ML estimates for real and hypothetical materials:

When Ca on La's site in Ca2La2S2Se3 (space group C2/m) (in the growth that favours it most) is calculated with ML-r2SCAN with HSE06 band edges (remark: further charges may be stable), the formation energy with the Fermi level at midgap is 0.2 eV.